Estimates, from a fitted model

For each compound: ML-estimated heat of formation [eV/atom]; ML-estimated mean atomic volume [Å³]
UTiSb2O10: -2.38 13.30
PuCd4: -0.22 23.5
NpCoOs3: -0.12 15.56
UMnH2O5: -2.26 11.42
K6AmTe4Cl: -1.47 38.8
NdPu2BrO5: -3.36 16.12
PuSiO4: -3.34 12.43
PuMn3O8: -2.37 10.69
UV2O6 (C2/m, monoclinic): -2.99 12.07
Y6PuO11: -3.90 14.61
Ni2UGe: -0.46 15.38
ThIN: -2.00 25.8
Th7Au3 (P63mc, hexagonal): -0.45 28.2
UWS6 (P21/c): -0.93 23.2
Li4ThO5: -2.66 10.71
UMg2 (P63/mmc, hexagonal): 0.05 24.4
AmBr3: -2.00 29.6
UOs3: -0.08 16.43
CaUO4: -3.44 13.30
Th5Sn2.85Pt0.15: -0.65 30.0
ThSc (Pm-3m, cubic): -0.07 28.9
Np(MnSi)2: -0.51 16.11
ThH8O8: -1.36 9.21
Np2Sb3Ir7: -0.49 17.91